TmRh2Si2 (I4/mmm)
functional: ML-r2SCAN
mean interband ε″ (800–2500 nm): 32.2

Ti3Se3S (P63/m)
functional: ML-r2SCAN
mean interband ε″ (800–2500 nm): 25.5